These calculated values have been blurred a little, so none is exact

With approximate DFT-HSE06, we obtain for Cd on the In site neighboring S on the P site in InP (indium phosphide) a binding energy (E$_{F}$ at the VBM, positive = bound) of 0.53 eV.

Calculations on B$_\text{i}$ migration in bulk 2H-tungsten disulfide (#194) (singly negative) with approximate DFT-r2SCAN yield a migration energy for two-dimensional diffusion in the (0 0 1) plane of 0.96 eV.

Calculations on Ru$_\text{i}$ migration in AlN (aluminum nitride) (doubly positive) with approximate DFT-r2SCAN yield a migration energy for two-dimensional diffusion in the (0 0 1) plane of 3.64 eV.

Calculations on the vacancy neighboring F at an interstitial site in Ge (germanium) with approximate DFT-HSE06 yield an acceptor level (0/−) below E$_{c}$ of 0.53 eV.

With approximate DFT-HSE06, we obtain for Mg on the Hf site neighboring Ti on the Hf site in monoclinic ordered Hf$_{0.5}$Zr$_{0.5}$O$_{2}$ (#7) (atomically ordered alloy) (remark: the host may rearrange around Mg_Hf(0)) a binding energy (Mg$_\text{Hf}^{0}$ + Ti$_\text{Hf}^{0}$ → (Mg$_\text{Hf}$-Ti$_\text{Hf}$)$^{0}$, positive = bound) of 0.2 eV.

With approximate DFT-r2SCAN, we obtain for N$_\text{i}$ migration in rock-salt tantalum carbide (#225) a migration barrier for 3D diffusion of 1.46 eV.

With approximate DFT-HSE06, we obtain for Mg on C's site next to Si on C's site in C (Fd-3m) an acceptor level (0/−) below E$_{c}$ of 1.01 eV.

Calculations on La on the Hf site neighboring Mg on the Hf site in ferroelectric orthorhombic hafnium oxide with approximate DFT-HSE06 (remark: the host may rearrange around Mg_Hf(0)) yield a binding energy (La$_\text{Hf}^{-}$ + Mg$_\text{Hf}^{0}$ → (La$_\text{Hf}$-Mg$_\text{Hf}$)$^{-}$, positive = bound) of 1.16 eV.

With approximate DFT-HSE06, we obtain for C on the O site neighboring Mg on the Si site in alpha-quartz silica (#154) an acceptor level (0/−) above E$_{v}$ of 5.43 eV.

With approximate DFT-r2SCAN, we obtain for interstitial vanadium diffusion in GaAs (gallium arsenide) (doubly positive, unpaired electrons: 3) a migration barrier for 3D diffusion of 1.23 eV.

Calculations on Si on Sc's site next to interstitial H in cubic Sc2O3 (Ia-3) with approximate DFT-HSE06 yield a transition level (0/2−) above E$_{v}$ of 5.56 eV.

Calculations on Ti$_\text{i}$ migration in 3C-silicon carbide (#216) (net charge +4) with approximate DFT-HSE06 yield a migration barrier for 3D diffusion of 3.52 eV.

With approximate DFT-HSE06, we obtain for Mg on the Al site neighboring a vacancy on the Al sublattice in alpha-alumina (remark: Mg_Al–v_Al(0) can rearrange into a lower defect; Mg_Al–v_Al can rearrange into a lower defect; the host may rearrange around v_Al(+1); v_Al can rearrange into a lower defect) a binding energy (Mg$_\text{Al}^{-}$ + V$_\text{Al}^{+}$ → (Mg$_\text{Al}$-V$_\text{Al}$)$^{0}$, positive = bound) of 0.7 eV.

With approximate DFT-HSE06, we obtain for Al on the In site neighboring Al on the In site in bixbyite indium oxide (#206) a binding energy (E$_{F}$ at the CBM, positive = bound) of -0.32 eV.

With approximate DFT-HSE06, we obtain for Ge on the Si site neighboring a vacancy on the Si sublattice in β-silicon nitride (remark: Ge_Si–v_Si can rearrange into a lower defect) a double acceptor level (−/2−) below E$_{c}$ of 4.04 eV.

Calculations on Mg on the Sn site in rutile tin dioxide (#136) with approximate DFT-HSE06 yield a double acceptor level (−/2−) above E$_{v}$ of 1.18 eV.